Estimated by a model fitted to DFT

Q: What does estimated r2SCAN+rVV10 give for P2/c ZnWO4(110) on P-3m1 Nd2O3(0001)?
A: The work of separation is 1.55 J/m².

Task: estimate the estimated r2SCAN+rVV10 result for I41/amd Zr9S2(001) on I4/mcm V5Si3(100).
Answer: work of separation 4.22 J/m²

Task: estimate the estimated r2SCAN+rVV10 result for the Al(111)/Mo3Si(110) interface.
Answer: work of separation 4.56 J/m²

Q: What does estimated r2SCAN+rVV10 give for P4/mmm CoPt(001) on Ia-3 Pr2O3(110) (remark: this method failed a lab check: work of separation)?
A: The work of separation is 2.02 J/m².

Task: estimate the estimated r2SCAN+rVV10 result for P-3m1 PtSe2(0001) on Cmcm HfGe2(010).
Answer: work of separation 1.23 J/m²

Q: What does estimated r2SCAN+rVV10 give for the SnTe(110)/BaBiO3(010) interface?
A: The work of separation is 0.92 J/m².

Task: estimate the estimated r2SCAN+rVV10 result for the V(110)/AgInS2(101) interface (remark: this method failed a lab check: work of separation).
Answer: work of separation 3.13 J/m²

Task: estimate the estimated r2SCAN+rVV10 result for the MoB2(10-14)/LiZn(100) interface.
Answer: work of separation 2.39 J/m²

Task: estimate the estimated r2SCAN+rVV10 result for the Nb3Au(100)/Nb3Te(100) interface.
Answer: work of separation 4.69 J/m²

Task: estimate the estimated r2SCAN+rVV10 result for the Ir(111)/ZrN(100) interface.
Answer: work of separation 3.71 J/m²

Q: What does estimated r2SCAN+rVV10 give for the YGe3(010)/ThNi2(10-11) interface?
A: The work of separation is 3.03 J/m².

Q: What does estimated r2SCAN+rVV10 give for the SnSe2(0001)/NaHF2(01-12) interface?
A: The work of separation is 0.19 J/m².

Q: What does estimated r2SCAN+rVV10 give for the Pt6Si5(001)/NaCl(110) interface (remark: this method failed a lab check: work of separation)?
A: The work of separation is 0.53 J/m².

Q: What does estimated r2SCAN+rVV10 give for the HfSi(210)/WC(11-20) interface?
A: The work of separation is 3.87 J/m².

Q: What does estimated r2SCAN+rVV10 give for Pm-3m ScRh3(110) on F-43m GaP(110) (remark: this method failed a lab check: work of separation)?
A: The work of separation is 3.35 J/m².

Task: estimate the estimated r2SCAN+rVV10 result for the cubic CdS(100)/AcOBr(001) interface.
Answer: work of separation 0.59 J/m²

Q: What does estimated r2SCAN+rVV10 give for the AlTi4N3(0001)/tetragonal HfO2(100) interface (remark: this method failed a lab check: work of separation)?
A: The work of separation is 2.55 J/m².

Task: estimate the estimated r2SCAN+rVV10 result for Fm-3m Co(110) on P63mc MgTe(10-10) (remark: this method failed a lab check: work of separation).
Answer: work of separation 1.28 J/m²

Q: What does estimated r2SCAN+rVV10 give for Im-3m Ta(110) on P63/mcm Hf5Si3(0001)?
A: The work of separation is 4.19 J/m².

Q: What does estimated r2SCAN+rVV10 give for the Ni3S2(10-11)/NiB(111) interface?
A: The work of separation is 1.67 J/m².

Task: estimate the estimated r2SCAN+rVV10 result for the TiRu(111)/In(101) interface.
Answer: work of separation 3.35 J/m²

Q: What does estimated r2SCAN+rVV10 give for the bcc W(110)/BaPdS2(010) interface (remark: this method failed a lab check: work of separation)?
A: The work of separation is 2.15 J/m².

Q: What does estimated r2SCAN+rVV10 give for the ZrRu(100)/Sr3SiO(010) interface (remark: this method failed a lab check: work of separation)?
A: The work of separation is 1.54 J/m².

Q: What does estimated r2SCAN+rVV10 give for the CoAl(110)/rhombohedral CuAlO2(01-12) interface (remark: this method failed a lab check: work of separation)?
A: The work of separation is 1.31 J/m².